compound  theory  remark  hole barrier [eV]
zinc-blende ZnTe(110) contacted by tetragonal TaMoN(001)  ML-r2SCAN+rVV10 with HSE06 band edges  this method failed a lab check  1.14
orthorhombic SnS(100) contacted by CrB-type NiB(110)  ML-r2SCAN+rVV10 with HSE06 band edges  this method failed a lab check  0.75
L-Mg2NF(001) contacted by cubic CoGa(110)  ML-r2SCAN+rVV10 with HSE06 band edges  this method failed a lab check  1.88
Fm-3m NbC(100) on R-3m LaCuO2(01-12)  ML-r2SCAN+rVV10 with HSE06 band edges  this method failed a lab check  2.47
cubic ZnSe(110) contacted by cubic ThN(100)  ML-r2SCAN+rVV10 with HSE06 band edges  this method failed a lab check  1.81
tetragonal CuBSe2(110) contacted by cubic ZrIr3(110)  ML-r2SCAN+rVV10 with HSE06 band edges  this method failed a lab check  0.78
orthorhombic CaB2O4(001) contacted by tetragonal Ir3Si(001)  ML-r2SCAN+rVV10 with HSE06 band edges  this method failed a lab check  3.81
fergusonite NdNbO4(010) contacted by hexagonal CuS(0001)  ML-r2SCAN+rVV10 with HSE06 band edges  this method failed a lab check; 4f levels left out  4.38
trigonal Ge2As2Te5(0001) contacted by cubic NiAl(110)  ML-r2SCAN+rVV10 with HSE06 band edges  this method failed a lab check  0.36
tetragonal HfO2(001) contacted by cubic CoSi2(111)  ML-r2SCAN+rVV10 with HSE06 band edges  this method failed a lab check  4.92
Rh3GaO6(110) [Cmc2_1] contacted by hexagonal Ho(0001)  ML-r2SCAN+rVV10 with HSE06 band edges  this method failed a lab check; 4f levels left out  1.54
cubic LaAlO3(110) contacted by hexagonal NbAu2(11-20)  ML-r2SCAN+rVV10 with HSE06 band edges  this method failed a lab check  3.89
orthorhombic AlGaN2(100) [wurtzite (11-20)] contacted by rhombohedral Sb(0001)  ML-r2SCAN+rVV10 with HSE06 band edges  this method failed a lab check  2.33
P63/mmc Ti2GaC(0001) on P2/c MgWO4(010)  ML-r2SCAN+rVV10 with HSE06 band edges  this method failed a lab check  4.51
rhombohedral NaTmS2(10-14) contacted by cubic TiN(100)  ML-r2SCAN+rVV10 with HSE06 band edges  this method failed a lab check; 4f levels left out  2.64
tetragonal PtS(101) contacted by bcc Ta(110)  ML-r2SCAN+rVV10 with HSE06 band edges  this method failed a lab check  0.79